Estimates from a network trained on simulations (not calculations).

Calculations on GeRu2O5 (P2_1) with ML-DFT (r2SCAN) yield a shear modulus G of 105 GPa.

Calculations on Sr3WO6 (R3) with ML-r2SCAN+rVV10 yield a bulk modulus B of 111 GPa.

With ML-DFT (r2SCAN), we obtain for Lu2Mg3TiVO9 (P2_1/m) a predicted E_g of 0.48 eV.

Calculations on a (001) slab of BiS2 (P2_1/c) (from the bulk band edges) with ML-hybrid DFT (HSE06) yield an ionization potential of 5.26 eV.

With ML-DFT (r2SCAN), we obtain for a neutral Te vacancy in LaTiTeO6 (P312) (Te-rich) an E_form of 1.47 eV.

With ML-DFT (r2SCAN), we obtain for KOsO(PO4) (C2/c) a hole eff. mass of 0.86 m₀.

Calculations on Ba2ScMoO6 (C2/m) with ML-r2SCAN+U and HSE06 yield a static dielectric constant of 37.2.

With ML-r2SCAN+D3, we obtain for SrAg4PdF16 (P-1) a shear modulus G of 16.5 GPa.